Surrogate-model predictions

quartz (silicon dioxide) (P3221, #154), B on the Si site paired with Fe on the Si site (B_Si–Fe_Si) / ML-predicted HSE06 / binding energy (B_Si (q = 0) + Fe_Si (q = 0) → (B_Si-Fe_Si) (q = 0), isolated defects minus complex) 1.06 eV
orthorhombic HfO2 (hafnia) (Pca21, #29), Ag on the Hf site paired with La on the Hf site (Ag_Hf–La_Hf) / ML-predicted HSE06 / binding energy (Ag_Hf (q = 0) + La_Hf (q = 0) → (Ag_Hf-La_Hf) (q = 0), isolated defects minus complex) 0.92 eV
GaAs (gallium(III) arsenide), Mg on the Ga site paired with a Be interstitial defect (Mg_Ga–Be_i) / ML-estimated HSE06 / binding energy (E_F at the VBM, isolated defects minus complex) 0.9 eV
α-Al2O3 (R-3c), Be on Al's site next to Na on Al's site / ML-predicted HSE06 / binding energy (Be_Al (q = +1) + Na_Al (q = 0) → (Be_Al-Na_Al) (q = +1), isolated defects minus complex) 1.38 eV
3C-SiC (F-43m), Mg on C's site next to Sc on Si's site / ML-predicted HSE06 / binding energy (E_F at the CBM, isolated defects minus complex) -0.35 eV